{"compound": "orthorhombic CoGeLa", "space_group": "Pnma", "method": "ML-r2SCAN", "energy of formation [eV/atom]": -0.52}